Estimated by a model fitted to DFT

At the ML-estimated r²SCAN+rVV10 level, SrVO₃ (110) covered by Au (111) (remark: this method has passed no lab check, and failed one on pairs that react) shows a work of separation of 0.79 J/m². At the ML-estimated r²SCAN+rVV10 level, TiSi₂ (021) (Cmcm) with a C11b TaNi₂ (001) overlayer shows a work of separation of 4.16 J/m². According to ML-estimated r²SCAN+rVV10, trigonal TiSe₂ (0001) with a hexagonal Mg (0001) overlayer has a work of separation of 0.96 J/m². At the ML-estimated r²SCAN+rVV10 level, La(001) on AlN(10−10) (wurtzite structure) (remark: this method failed its lab check) shows a work of separation of 2.15 J/m². According to ML-estimated r²SCAN+rVV10, hexagonal TiSe (10-10) with an orthorhombic CaTi₂O₄ (010) overlayer has a work of separation of 1.33 J/m². At the ML-estimated r²SCAN+rVV10 level, orthorhombic Ru₅Si₃ (010) with a tetragonal PdHg (110) overlayer shows a work of separation of 2.68 J/m². At the ML-estimated r²SCAN+rVV10 level, P6/mmm YCu5(0001) on Pm-3m LaMg(111) shows a work of separation of 2.54 J/m². According to ML-estimated r²SCAN+rVV10, Pm-3m ZrRu(111) on P63/mmc Mg(10-11) has a work of separation of 3.18 J/m². At the ML-estimated r²SCAN+rVV10 level, tetragonal Tb₂O₂Te (103) with a cubic TiIr₃ (110) overlayer (remark: this method failed a lab check: work of separation) shows a work of separation of 2.25 J/m². According to ML-estimated r²SCAN+rVV10, tetragonal BaNb₄O₆ (001) with a MgCu2-type YNi₂ (111) overlayer has a work of separation of 2.7 J/m². According to ML-estimated r²SCAN+rVV10, I41/a SrZnF4(112) on P-6m2 InSe(0001) has a work of separation of 0.34 J/m². At the ML-estimated r²SCAN+rVV10 level, AgMg(110) on BaWO4(101) (scheelite structure) (remark: this method failed a lab check: a work of adhesion's change between two substrates) shows a work of separation of 0.47 J/m². According to ML-estimated r²SCAN+rVV10, cubic perovskite KTaO₃ (110) with a full-Heusler Co₂MnGe (110) overlayer (remark: this method failed a lab check: work of separation) has a work of separation of 1.45 J/m². At the ML-estimated r²SCAN+rVV10 level, hexagonal Ti (10-10) with a cubic LaPb₃ (100) overlayer shows a work of separation of 2.53 J/m². According to ML-estimated r²SCAN+rVV10, Fm-3m KI(100) on R-3c IrF3(10-14) has a work of separation of 1.21 J/m². At the ML-estimated r²SCAN+rVV10 level, orthorhombic BaI₂ (100) with a tetragonal Sr₂ZnN₂ (001) overlayer shows a work of separation of 0.33 J/m².